Q: What does ML-r²SCAN give for Mg5Rh6Zn in Immm?
A: The longitudinal sound speed is 5.5 km/s.

Task: estimate the ML-r²SCAN result for Y3Rh2Mg2N3 in P-42m.
Answer: longitudinal sound speed 6.2 km/s

Task: estimate the ML-r²SCAN result for AuLa3S7Sn in P6_3.
Answer: longitudinal sound speed 4.3 km/s

Q: What does ML-r²SCAN give for VMnSi2 in Pmc21?
A: The longitudinal sound speed is 7.5 km/s.

Task: estimate the ML-r²SCAN result for PrSiW in P4/nmm.
Answer: longitudinal sound speed 4.3 km/s

Task: estimate the ML-r²SCAN result for Ca6AlN5 in P63/mcm.
Answer: longitudinal sound speed 6.8 km/s

Q: What does ML-r²SCAN give for AgMg2Pd2Sn2Zn in P-4m2?
A: The longitudinal sound speed is 4.0 km/s.

Q: What does ML-r²SCAN give for Mg2Pd3Zn in Cmmm?
A: The longitudinal sound speed is 4.8 km/s.